# Machine-learning estimates (not simulated directly)

GaGe7Mo4Pt4N4 [Amm2]
functional: ML-DFT-r2SCAN
bulk modulus: 199 GPa

Ga2Ru2SrSi [P4/mmm]
functional: ML-DFT-r2SCAN
bulk modulus: 106 GPa